Wherever a method is named below, the value is a machine-learned estimate of what it would give, not a calculation or measurement. Some random noise has been added.

Going by ML-predicted HSE06, the incremental binding energy (separate cluster and interstitial minus the combined complex, all neutral) for the defect in Ge (Fd-3m) made by adding an interstitial Na atom to a vacant site bordered by one Al in substitutional positions should be about 1.4 eV.
When one N atom in an interstitial position immediately neighbouring the Se-on-Si substitution in Si (Fd-3m) is treated with ML-predicted HSE06, the neutral binding energy (referenced to the two isolated neutral defects, positive if pairing is favoured) is about 1.25 eV.
Property: binding energy (drop in energy from two distant neutral defects to one neutral pair); system: silicon containing Mn at an interstitial site and the Ag interstitial as nearest neighbours; ML-predicted HSE06 value: 0.51 eV.
In this work, the pairing energy (isolated neutral defects minus neutral pair, positive if bound) for the N-on-Si substitution directly beside one Zn atom in an interstitial position in silicon at the ML-predicted HSE06 level is 2.32 eV.
The ML-predicted HSE06 data give the pair binding energy (energy of the isolated neutral defects minus that of the neutral pair) for the Pd_i defect and substitutional Mn on the Ge site side by side in SiGe, ordered as zinc blende (the real alloy is random) as 1.7 eV.
ML-predicted HSE06 | the Al interstitial in the first coordination shell of one Zn atom in place of a host Si atom in SiGe, ordered as zinc blende (the real alloy is random) | association energy (energy released on pairing, with all species neutral) | about 2.24 eV
As for Na at an interstitial site and Sn at a site normally held by Si on neighbouring sites in SiGe, the pair binding strength (energy by which the neutral pair lies below its separate neutral constituents) with ML-predicted HSE06 comes out at 0.5 eV.
We report the ML-predicted HSE06 neutral-state binding energy for the nearest-neighbour configuration of the Nb interstitial and the Pd-on-Si substitution in SiGe (F-43m) as 1.97 eV.
Modelling an interstitial Zr atom immediately neighbouring interstitial Pd in SiGe (F-43m) (remark: all defects neutral) with ML-predicted HSE06, one finds that the binding energy is 1.2 eV.
Within ML-predicted HSE06, the neutral-pair binding energy for a single vanadium interstitial adjacent to Be at a site normally held by Ge in SiGe, ordered as zinc blende (the real alloy is random) comes to about 2.21 eV.
The ML-predicted HSE06 defect binding energy (pair and separate parts all uncharged, positive means bound) for a complex of a single Zn atom replacing Si and the vanadium-on-Si substitution at nearest-neighbour separation in silicon is about 1.64 eV.
The table lists the ML-predicted HSE06 binding energy (separated minus paired, all defects neutral) for the Ru interstitial in the first coordination shell of a single In atom replacing Si in SiGe as about 1.75 eV.
The short answer is that the ML-predicted HSE06 defect-defect binding energy for an interstitial vanadium atom and Cd on the Si sublattice side by side in Si (remark: all defects neutral) is 1.8 eV.
Our ML-predicted HSE06 estimate of the pair dissociation energy (energy needed to split the neutral pair into isolated neutral defects) for SiGe (F-43m) with the H-on-Si substitution sitting right next to substitutional Cd on the Si site is 1.3 eV.
The ML-predicted HSE06 number for the binding energy (drop in energy from two distant neutral defects to one neutral pair) of Cd substituting for Ge in the first coordination shell of one Co atom in an interstitial position in Ge is 1.34 eV.
For the pair binding strength (energy by which the neutral pair lies below its separate neutral constituents) of silicon containing the Ni_Si substitutional defect and Ga occupying one Si site as nearest neighbours, ML-predicted HSE06 yields about 0.1 eV.
The ML-predicted HSE06 functional places the cumulative binding energy for a single Zn2P2V defect in germanium (remark: all defects neutral) at 5.00 eV.
